README: all listed values are machine-learned estimates of what the stated method would give and should not be cited as calculations or measurements. Some random noise has been added.

For the Mo(110)/Hf-terminated SrHfO3(101) stack with C at a dose of 1.2e15 cm^-2 between the layers (remark: not checked against measurements), the ML-estimated DFT-r2SCAN relaxed separation work (lower of the values for leaving the impurity on the film or on the substrate) is about 0.4 J/m2.
Applied to a substitutional Al atom sitting between the NbCrN film and the Si(001) surface (remark: an idealized interface), ML-estimated DFT-r2SCAN gives the bulk-to-interface transfer energy (dopant energy at the best interface site minus that in the semiconductor) as -1.1 eV.
This section concerns the interface between Ru(0001) and Hf-terminated HfB2(0001) containing N at 11.8 atoms per nm² (remark: this method has passed no lab check, and failed one on pairs that react), whose relaxed adhesion energy (work per area to split the interface, minimized over which surface keeps the impurity) in ML-estimated r2SCAN+rVV10 is 2.1 J/m2.
For Au(111) bonded to TiO2-terminated SrTiO3(001) with O at a coverage of 1/4 ML in between (remark: not checked against measurements), we find the ML-estimated DFT-r2SCAN film-substrate work of separation (including relaxation, with the impurity remaining on the surface where it is more stable) to be about 0.6 J/m2.
Modelling an interface holding S impurities at 1.3e15 cm⁻² between Ta(110) and AlN(11-20) (remark: not checked against measurements) with ML-estimated DFT-r2SCAN, one finds that the interfacial work of separation (both surfaces relaxed, impurity retained by the one that binds it more strongly) is 0.3 J/m2.
In this work, the total binding energy (fully separated minus clustered, neutral charge states throughout) for the vacancy-centred B3PV cluster in diamond cubic Si at the ML-estimated DFT-HSE06 level is 3.6 eV.
With exchange and correlation described by ML-estimated DFT-r2SCAN, the impurity-modified work of separation for Ir(111) on Al-terminated Ti3AlC2(0001) with 1.1e15 B atoms per square centimetre where the two meet (remark: not checked against measurements) is 3.16 J/m2.
Our ML-estimated r2SCAN+rVV10 estimate of the impurity-modified work of separation for a layer of Sn(100) on a substrate of Li2O(111) with 6.0 O atoms per square nanometre sandwiched between them (remark: this method failed a lab check: a work of adhesion's change between two substrates) is about 0.61 J/m2.
The entry for O at an interstitial site sitting between the a-Ta0.8B0.2O2.3 film and the Si3Ge(001) surface (remark: an idealized interface; a learned potential made the glass) records the ML-estimated DFT-r2SCAN segregation energy per atom (most stable interface position minus a position inside the semiconductor) as -1.11 eV.
For reference, the ML-estimated DFT-HSE06 neutral-state binding energy for the Cu_W substitutional defect next to H at a site normally held by S in monolayer WS2 is 1.9 eV.
Here the energy of segregation (dopant at the optimal interface site minus dopant in the semiconductor) for the VGe2/Si(111) heterointerface hosting an extra Al atom between lattice sites (remark: an idealized interface) is given by ML-estimated DFT-r2SCAN as -3.4 eV.
For a complex of interstitial H and interstitial vanadium in bixbyite diindium trioxide, ML-estimated DFT-HSE06 gives the binding energy (positive if they attract) (between neutral defects) as 0.69 eV.
As for the S_Ge–Bi_Ge complex in germanium, the binding energy (positive if they attract) (between neutral defects) with ML-estimated DFT-HSE06 comes out at 1.3 eV.
